Re: ML-estimated modulus of rigidity of V0.75Hf0.25B1.97 (P6/mmm, No. 191)
It's 230 GPa.
Among its properties, Re0.7Ru0.3 has an ML-estimated shear modulus of 190 GPa.
Hf3Si0.3Ge0.7C2, ML-estimated shear modulus: 118 GPa (RT)
Sample: TaMo6. Known ML-estimated isotropic shear modulus: 130 gigapascals.
The ML-estimated polycrystalline shear modulus characteristic of strontium sulphite (SrSO3) is 30 GPa.